Machine-learning estimates, not calculations

Compound, Space group, System, Functional, Remark, Result
beta-silicon nitride, "P63/m, hexagonal", zinc–sulfur complex (Zn_Si–S_N), surrogate HSE06, -, binding energy (positive if they attract) (between neutral defects) 5.51 eV
monoclinic zirconium dioxide, "P21/c, monoclinic", sodium–nitrogen complex (Na_i–N_i), ML-HSE06, -, binding energy (positive if they attract) (Fermi level at the host's own trapped hole's level) -0.07 eV
wurtzite beryllium oxide, "P63mc, hexagonal", potassium–copper complex (K_i–Cu_i), ML-HSE06, -, binding energy (positive if they attract) (Cu_i(-1) + K_i(+1) → Cu_i–K_i(0)) 1.62 eV
wurtzite AlN, P63mc, vacancy of N next to interstitial Li, surrogate HSE06, -, binding energy (positive if they attract) (v_N(+3) + Li_i(+1) → v_N–Li_i(+4)) -1.23 eV
rhombohedral LAO, -, "diffusion of interstitial nickel, neutral charge state", estimated r2SCAN, -, migration barrier 1.27 eV
MgO, Fm-3m, Cl on O's site next to Mn on Mg's site, ML-HSE06, -, binding energy (positive if they attract) (Fermi level at mid-gap) 0.25 eV
HfZrO4, Pc, "Br on O's site next to Ta on Zr's site, an ordered alloy", surrogate HSE06, shallow levels aren't counted, transition level above valence band (-2/-3) 5.26 eV
m-hafnia, -, potassium–niobium complex (K_i–Nb_Hf), ML-estimated HSE06, -, binding energy (positive if they attract) (Fermi level at the conduction band's bottom) 0.25 eV
indium phosphide (InP), -, sulfur–fluorine complex (S_P–F_P), surrogate HSE06, shallow levels aren't counted, transition level above valence band (+3/+1) 0.53 eV
orthorhombic nickel monosilicide, -, diffusion of the Sr_Ni-Va_Ni complex, ML-r2SCAN, -, migration barrier 2.58 eV
zinc oxide (ZnO), -, tin–calcium complex (Sn_Zn–Ca_Zn), ML-predicted HSE06, -, binding energy (positive if they attract) (Ca_Zn(0) + Sn_Zn(+2) → Ca_Zn–Sn_Zn(+2)) 0.08 eV
3C-silicon carbide, -, scandium–ruthenium complex (Sc_Si–Ru_C), estimated HSE06, -, binding energy (positive if they attract) (Fermi level at mid-gap) 2 eV
tetragonal zirconium silicate (ZrSiO4), "I41/amd, tetragonal", calcium–arsenic complex (Ca_Zr–As_O), ML-HSE06, -, binding energy (positive if they attract) (As_O(+3) + Ca_Zr(-2) → As_O–Ca_Zr(+1)) 2.82 eV
hcp titanium, -, diffusion of the H_Ti-Va_Ti complex, ML-predicted r2SCAN, -, migration barrier 0.78 eV
bixbyite yttria, -, "diffusion of interstitial tungsten, 4+ charge state", ML-predicted r2SCAN, -, migration barrier 2.07 eV
rutile (titanium dioxide), -, manganese–sodium complex (Mn_i–Na_Ti), estimated HSE06, -, binding energy (positive if they attract) (Na_Ti(-1) + Mn_i(+4) → Na_Ti–Mn_i(+3)) 0.7 eV